Chapter 3 focuses on Zn2SnSi0.95Al0.05As4, with an ML-estimated forbidden gap of 1.5 eV.